# Estimates from a network trained on simulations for known or invented materials (not first-principles results)

When Si10H8Cu2N8 (space group P2_1/c) is calculated with ML-r²SCAN+rVV10, the me* is 1.58 m₀.